Estimated by a model fitted to DFT

crystal; method; remark; work of separation per unit area [J/m2]
monazite NdPO₄(010) grown on tetragonal SnO(001); ML-estimated r2SCAN+rVV10; -; 0.26
CaCu5-type YCo₅(0001) grown on trigonal Ag₂F(101̄0); ML-estimated r2SCAN+rVV10; -; 2.56
rhombohedral MoS₂(0001) grown on α-BiNbO₄(010); ML-estimated r2SCAN+rVV10; -; 0.26
P63/m Nb3S4(10-10) on P4/nmm LaOF(100); ML-estimated r2SCAN+rVV10; this method failed a lab check: work of separation; 1.26